Machine-learned estimates follow: all values approximate what the named method would give, and none is a calculation or measurement. Some random noise has been added.

We consider an extra Ag atom between lattice sites at the NbB2 (AlB2 type)/Ge(001) interface (remark: an idealized interface), for which the ML-r2SCAN interface segregation energy (referenced to the dopant inside the semiconductor, negative if the best interface site attracts it) is about -1.8 eV.
As for ScNi2Ga on Si(110) with the Zn-on-Si substitution at the interface (remark: an idealized interface), the segregation energy (minimum dopant energy over interface sites minus its energy within the semiconductor) with ML-r2SCAN comes out at about -1.9 eV.
Density functional theory with ML-HSE06 puts the pair binding energy (energy of the isolated neutral defects minus that of the neutral pair) for Li on the Si sublattice adjacent to interstitial Pt in SiO2 at about 8.78 eV.
System: the 1NN complex of Cd substituting for Si with a substitutional Cu atom in silicon; functional: ML-HSE06; binding energy (cost of moving the two defects far apart, all species neutral): 1.4 eV.
For a vacant O site as a nearest neighbour of C occupying one O site in rock-salt MgO (remark: all defects neutral), we find the ML-HSE06 binding energy to be 2.49 eV.
As for Sr occupying one Ge site immediately neighbouring Hf on a host lattice site in Ge (Fd-3m), the neutral complex binding energy with ML-HSE06 comes out at about 1.91 eV.
The ML-r2SCAN functional places the segregation energy (energy change on moving the dopant from inside the semiconductor to its most stable interface site) for the NiGe/SiGe(110) interface with Cr at an interstitial site (remark: an idealized interface) at -1.5 eV.
The ML-r2SCAN+rVV10 prediction for the work of separation (relaxed separated slabs minus the joined interface, per unit area, with the impurity on its preferred side) of the Cr(110)/α-cristobalite-type SiO2(111) stack with 1/4 ML of H between the layers (remark: this method failed a lab check: a work of adhesion's change between two substrates) is about 1.1 J/m².
Within ML-r2SCAN, the separation energy per unit area (after relaxation, impurity kept on the side that minimizes the energy) for the Fe(110)/O-ended delafossite-type PdCoO2(0001) interface after the addition of Mg at a dose of 1.3e15 cm^-2 (remark: not checked against measurements) comes to about 3.6 J/m2.
The ML-r2SCAN number for the interface segregation energy (referenced to the dopant inside the semiconductor, negative if the best interface site attracts it) of the Au interstitial at the Ge(001) face beneath a layer of CaAg (relaxed from COD 1509163) (remark: an idealized interface) is -3.5 eV.
The short answer is that the ML-r2SCAN interface segregation energy (referenced to the dopant inside the semiconductor, negative if the best interface site attracts it) for the amorphous La2O3/Si(001) interface with one As atom in place of a host Si atom (remark: an idealized interface; a learned potential made the glass) is about -0.46 eV.
